Estimates for ideal, clean interfaces

| formula | method | remark | work of separation [J/m²] |
|---|---|---|---|
| R-3m YOF(0001) on P-3m1 AgScSe2(0001) | surrogate r2SCAN+rVV10 | - | 0.52 |
| P-6m2 NbN(10-10) on Im-3m Ir3Ge7(100) | surrogate r2SCAN+rVV10 | - | 2 |
| Pm-3m ThTe(111)/P3121 IrGe4(0001) interface | surrogate r2SCAN+rVV10 | - | 3.16 |
| Pbcn Mo2C(010)/Pm-3m VRh3(110) interface | surrogate r2SCAN+rVV10 | - | 4.76 |
| Pm-3m HoRh(110)/R-3m CaCN2(11-20) interface | surrogate r2SCAN+rVV10 | this method failed a lab check: work of separation | 1.05 |
| C2221 Y3TaO7(100)/Cmcm Ta3N5(001) interface | surrogate r2SCAN+rVV10 | - | 2.25 |
| Fd-3m LaNi2(100)/Pcca BiGaO3(100) interface | surrogate r2SCAN+rVV10 | this method failed a lab check: work of separation | 2.39 |
| Pm-3m TiRe(100)/Fm-3m YH2(111) interface | surrogate r2SCAN+rVV10 | - | 3.08 |
| Pnma Ru4Si3(001)/Cmc21 Cs2S3(010) interface | surrogate r2SCAN+rVV10 | this method failed a lab check: work of separation | 0.76 |
| Cmcm CaTi2O4(010)/Im-3m Cr(100) interface | surrogate r2SCAN+rVV10 | - | 2.75 |
| I4/mcm Hf2Ge(112) on R-3c GaF3(01-12) | surrogate r2SCAN+rVV10 | this method failed a lab check: work of separation | 2 |
| Fm-3m ScSb(100)/I4/mmm NbPd3(001) interface | surrogate r2SCAN+rVV10 | - | 2.49 |
| C2/m CuAl(001)/I41/amd Sn(100) interface | surrogate r2SCAN+rVV10 | - | 1.93 |
| Fm-3m Co2FeAl(111)/P21/m V2O5(001) interface | surrogate r2SCAN+rVV10 | this method failed a lab check: work of separation | 2.28 |
| I4/mmm TiGa3(101)/Fm-3m Pb(111) interface | surrogate r2SCAN+rVV10 | - | 1.55 |
| I41/amd Sn(110)/F-43m NbRuSb(110) interface | surrogate r2SCAN+rVV10 | this method failed a lab check: work of separation | 2.18 |
| R-3m KLaTe2(0001) on P2/c InTaO4(010) | surrogate r2SCAN+rVV10 | - | 0.28 |
| film of Cd(0001) on delafossite-structured PtCoO2(01−12) | surrogate r2SCAN+rVV10 | this method has passed no lab check, and failed one on pairs that react | 1.44 |
| P-3m1 PdTe2(0001) on R-3c Al2O3(0001) | surrogate r2SCAN+rVV10 | this method failed a lab check: work of separation | 0.48 |
| P21/m Ir4Si5(001)/Pmmn CuTe(001) interface | surrogate r2SCAN+rVV10 | - | 0.85 |
| Fm-3m K2Te(110) on F-43m TiPtGe(110) | surrogate r2SCAN+rVV10 | - | 1.09 |
| P6/mmm NbB2(10-11)/P42/mnm GeO2(110) interface | surrogate r2SCAN+rVV10 | this method failed a lab check: work of separation | 1.3 |
| P6/mmm TaB2(10-11) on I4/mmm Sr4P2O(101) | surrogate r2SCAN+rVV10 | this method failed a lab check: work of separation | 1.26 |
| Pm-3m Po(100)/P6322 Ni3N(0001) interface | surrogate r2SCAN+rVV10 | - | 2.23 |
| Fm-3m HfN(100)/Im-3m Na(100) interface | surrogate r2SCAN+rVV10 | - | 0.58 |
| P63/mmc Mg(10-10) on P63/mmc Be(0001) | surrogate r2SCAN+rVV10 | - | 1.75 |
| Fm-3m TaN(100)/Imma BaAg2(011) interface | surrogate r2SCAN+rVV10 | - | 1.08 |
| Pm-3m TiRe(111)/Pm-3m TbMg(110) interface | surrogate r2SCAN+rVV10 | - | 3.09 |
| P-4m2 InGaSb2(100) [zincblende (110)]/P43212 Cu2S(100) interface | surrogate r2SCAN+rVV10 | - | 0.39 |
| Fm-3m Ag(110)/F-43m CdSe(110) interface | surrogate r2SCAN+rVV10 | this method failed a lab check: work of separation | 0.9 |
| P4/mmm CuAu(110)/R-3m Bi(0001) interface | surrogate r2SCAN+rVV10 | - | 1.16 |
| P63/mmc Ti2InN(0001)/R-3m PtTe(0001) interface | surrogate r2SCAN+rVV10 | - | 2.72 |